Output of a DFT surrogate for possibly hypothetical materials (not first-principles results):

With ML-r2SCAN+rVV10, we obtain for Rb2GaAs2 (P21/c) a mean electron effective mass of 0.97 m_e.
Calculations on the InGaAs2–amorphous Ba0.8La0.2O1.1 interface with ML-r2SCAN with hybrid band edges (remark: a learned potential made the glass; this method failed a lab check) yield an electron barrier of 1.88 eV.
With ML-HSE06, we obtain for a Nb_Li center in Li3NbC2S8 (No. 215) (remark: further charges may be stable) a transition level above valence band (+1/0) of 1.52 eV.
With ML-r2SCAN+rVV10, we obtain for Na2GeBr4 (No. 1) a mean electron effective mass of 0.94 m_e.
Calculations on CuSr2GaO4F (No. 140) with ML-r2SCAN yield an electronic permittivity of 3.93.
Calculations on K2NpPu2S6 (No. 12) with ML-r2SCAN+rVV10 yield a hole mass of 8.6 m_e.
Calculations on Ba2NiC2 (No. 164) with ML-r2SCAN yield a shear modulus of 19.5 GPa.
With ML-HSE06, we obtain for a Dy_Cd center in CdInPS (No. 160) (remark: further charges may be stable; 4f levels left out) a transition level above valence band (+1/0) of 1.57 eV.